| crystal | functional | energy per unit interface area [J/m²] |
|---|---|---|
| film of IrGe on AlSb(001) | ML-DFT-r2SCAN | 0.37 |
| film of Ti<sub>3</sub>SiC<sub>2</sub> on β-Ga<sub>2</sub>O<sub>3</sub>(001) | ML-DFT-r2SCAN | -2.74 |
| RhSn on O-terminated diamond(001) | ML-DFT-r2SCAN | -1.34 |
| film of TiB on CdZnTe<sub>2</sub>(110) | ML-DFT-r2SCAN | 1.43 |
| RhPb2 on H-terminated diamond(110) | ML-DFT-r2SCAN | -0.44 |
| film of Co<sub>2</sub>P on GaP(100) | ML-DFT-r2SCAN | 1.26 |
| film of La<sub>2</sub>Ni<sub>3</sub> on AlP(110) | ML-DFT-r2SCAN | -1.13 |
| film of Bi on AlN(0001) | ML-DFT-r2SCAN | 2.00 |
| film of Mo<sub>2</sub>N on 4H-SiC(0001) | ML-DFT-r2SCAN | 1.08 |
| film of ScAg<sub>4</sub> on α-Ga<sub>2</sub>O<sub>3</sub>(0001) | ML-DFT-r2SCAN | -2.26 |
| film of TiAl<sub>3</sub> on InAs(100) | ML-DFT-r2SCAN | 0.89 |
| film of ZrCr<sub>2</sub> on CdSe(000-1) | ML-DFT-r2SCAN | -0.27 |
| LaNi3 on diamond(111) | ML-DFT-r2SCAN | 2.81 |
| Ti5Ge3 on InP(001) | ML-DFT-r2SCAN | -0.04 |
| film of MgCu<sub>2</sub> on 4H-SiC(0001) | ML-DFT-r2SCAN | 1.59 |
| film of VIr on c-BN(001) | ML-DFT-r2SCAN | 3.72 |
| Zr2Pd on 4H-SiC(0001) | ML-DFT-r2SCAN | 1.03 |
| film of LaZn<sub>5</sub> on 6H-SiC(0001) | ML-DFT-r2SCAN | 1.76 |
| RuSb on InP(110) | ML-DFT-r2SCAN | 0.55 |
| film of ZrB<sub>12</sub> on ZnTe(001) | ML-DFT-r2SCAN | 1.54 |
| film of YGa<sub>2</sub> on AlN(000-1) | ML-DFT-r2SCAN | 1.74 |
| film of Pd<sub>5</sub>B<sub>2</sub> on AlN(10-10) | ML-DFT-r2SCAN | 1.94 |
| film of PdTe on AlN(10-10) | ML-DFT-r2SCAN | 2.04 |
| Lu on ZnO(0001) | ML-DFT-r2SCAN | -7.10 |
| film of Ta<sub>2</sub>C on InP(100) | ML-DFT-r2SCAN | 0.78 |
| TaV2 on CdZnTe2(110) | ML-DFT-r2SCAN | 0.75 |
| NiSi on AlN(0001) | ML-DFT-r2SCAN | 2.16 |
| W5Si3 on GaN(0001) | ML-DFT-r2SCAN | 1.95 |
| VN on ZnO(0001) | ML-DFT-r2SCAN | -0.84 |
| Nb on SiGe(001) | ML-DFT-r2SCAN | 0.01 |
| film of Gd on GaN(0001) | ML-DFT-r2SCAN | -3.00 |
| Ta2B on GaP(001) | ML-DFT-r2SCAN | 1.02 |